Estimates, from a fitted model

For each compound: ML-estimated forbidden gap [eV]; ML-estimated thermal conductivity k [W/(m K)]; ML-estimated volume per atom [Å³]
Ga5.7Al0.3Te10Pb: 1.1, 0.9, 31.7
La4AsP3: 0.39, 2.7, 27.8
MgLaPO: 2.1, 4.0, 19.16
RbGa(SeO3)2: 5.0, 1.8, 15.59
RhMnHoLi2O5: 1.8, 2.4, 10.50
Ga1.88Sn0.12O3: 4.9, 6.8, 10.70
CsGdTiO4: 4.4, 1.5, 16.74
Br6Cu4S0.7Se0.3 (Imm2, no. 44): 1.9, 0.79, 24.7
Cs2Sn0.95Ge0.05F6 (Fm-3m, no. 225): 7.7, 1.5, 20.1
CaNdO3: 4.7, 2.8, 14.80
Ba3Lu0.2Dy1.8P4S16: 3.3, 0.9, 24.8
ScHo3Na4S2O14: 5.7, 1.6, 12.81
Lu0.2Tm0.8VO4: 3.7, 6.3, 12.96
Al2MgSiSe6: 3.3, 1.2, 24.5
Zn4As2Br3: 2.2, 1.4, 24.4
KBiW2O6: 1.5, 6.0, 14.30
BaPr2S3.6Se0.4: 2.7, 1.2, 26.8
FeH7Mg2N: 2.8, 2.7, 7.95
NiScPO4 (Pnma, no. 62): 4.0, 3.8, 11.19
Sr3N2 (tristrontium dinitride): 1.0, 2.4, 22.8
H2Se4SnSr: 2.1, 1.0, 23.6
Sn0.14TePb0.86: 0.17, 1.6, 32.9
Si0.1TeSn0.9: 0.33, 1.4, 31.3
Mg2Ge0.87Si0.13: 0.70, 4.1, 21.7